formula	theory	remark	electron barrier height [eV]
LaGe/AlGaN2(10-10)	ML-r²SCAN with HSE06 band edges	this method failed a lab check	1.78
ZrH/c-BN(001)	ML-r²SCAN with HSE06 band edges	this method failed a lab check	3.14
PtTe/AlGaN2(10-10)	ML-r²SCAN with HSE06 band edges	this method failed a lab check	2.24
YCu2/3C-SiC(110)	ML-r²SCAN with HSE06 band edges	this method failed a lab check	0.72
TaC/Ge(111)	ML-r²SCAN with HSE06 band edges	this method failed a lab check	0.58
Pd2Si on InP(110)	ML-r²SCAN with HSE06 band edges	this method failed a lab check	0.36
Re on Ge(111)	ML-r²SCAN with HSE06 band edges	this method failed a lab check	0.60
Re2P/SiGe(001)	ML-r²SCAN with HSE06 band edges	this method failed a lab check	0.70
Ta2Se/GaN(10-10)	ML-r²SCAN with HSE06 band edges	this method failed a lab check	0.81
ZrGa/c-BN(001)	ML-r²SCAN with HSE06 band edges	this method failed a lab check	3.13
Fe3Pt on Si(001), with segregated Au	ML-r²SCAN with HSE06 band edges	this method failed a lab check	0.63
TiZn3 on GaN(0001)	ML-r²SCAN with HSE06 band edges	this method failed a lab check	0.38